At the ML-r²SCAN with HSE06 band edges level, a Ca interstitial in CaHfO3 [Pnma] (optimal growth conditions for forming the defect) (remark: further charges may be stable) shows a formation energy with the Fermi level at midgap of 1.9 eV.
According to ML-r²SCAN with HSE06 band edges, Tb on the Be site in CaMgBe2Te4 [I-4] (optimal growth conditions for forming the defect) (remark: further charges may be stable) has a formation energy with the Fermi level at midgap of 1.4 eV.
At the ML-r²SCAN with HSE06 band edges level, an O vacancy defect in Na2SeO4 [Fddd] (optimal growth conditions for forming the defect) (remark: further charges may be stable) shows a formation energy with the Fermi level at midgap of 0.6 eV.
At the ML-r²SCAN with HSE06 band edges level, P on the S site in AgCd3GaS5 [P1] (optimal growth conditions for forming the defect) (remark: further charges may be stable) shows a formation energy with the Fermi level at midgap of 1.4 eV.
According to ML-r²SCAN+rVV10 with HSE06 band edges, Ge on the Te site in zincblende MgTe (optimal growth conditions for forming the defect) (remark: further charges may be stable) has a formation energy with the Fermi level at midgap of 2.4 eV.
At the ML-r²SCAN with HSE06 band edges level, Sb on the Lu site in LuSbO4 [I41/a] (optimal growth conditions for forming the defect) (remark: further charges may be stable) shows a formation energy with the Fermi level at midgap of 0.4 eV.
At the ML-r²SCAN with HSE06 band edges level, Sc on the Ca site in CaGaO(BO3) [Ccc2] (optimal growth conditions for forming the defect) (remark: further charges may be stable) shows a formation energy with the Fermi level at midgap of 0.0 eV.
At the ML-r²SCAN+rVV10 with HSE06 band edges level, Li on the Zn site in BaZnSe2 [Pnma] (optimal growth conditions for forming the defect) (remark: further charges may be stable) shows a formation energy with the Fermi level at midgap of -0.4 eV.
At the ML-r²SCAN with HSE06 band edges level, S on the Sr site in SrZr4(AsO4)6 [R-3] (optimal growth conditions for forming the defect) (remark: further charges may be stable) shows a formation energy with the Fermi level at midgap of 2.7 eV.
According to ML-r²SCAN with HSE06 band edges, Sb on the Ge site in ordered Ge0.3125Si0.6875 [Cm] (optimal growth conditions for forming the defect) (remark: further charges may be stable) has a formation energy with the Fermi level at midgap of 0.7 eV.
At the ML model of the study of a defect (r²SCAN+rVV10, against HSE06's band edges) level, O on P's site in BPH [Cm] (remark: further charges may be stable) shows a formation energy of the defect with the Fermi level at mid-gap, under growth conditions that favour it of 3.6 eV.
According to ML-r²SCAN with HSE06 band edges, Mg on the Sb site in orthorhombic Sb2O3 [Pccn] (optimal growth conditions for forming the defect) (remark: further charges may be stable) has a formation energy with the Fermi level at midgap of 1.2 eV.
According to ML-r²SCAN with HSE06 band edges, Te vacancy in Cu2MnTe2 [F-43m] (in the growth that favours it most) (remark: further charges may be stable) has a formation energy with the Fermi level at midgap of 2.6 eV.
According to ML-r²SCAN+rVV10 with HSE06 band edges, Mn on the In site in AgInSeS [Cc] (optimal growth conditions for forming the defect) (remark: further charges may be stable) has a formation energy with the Fermi level at midgap of 0.6 eV.
At the ML-r²SCAN+rVV10 with HSE06 band edges level, Sr on Cs's site in CsNaTe [P4/nmm] (in the growth that favours it most) (remark: further charges may be stable) shows a formation energy with the Fermi level at midgap of 0.0 eV.
At the ML-r²SCAN with HSE06 band edges level, the H interstitial in CaSc2S4 [Pnma] (optimal growth conditions for forming the defect) (remark: further charges may be stable) shows a formation energy with the Fermi level at midgap of 1.4 eV.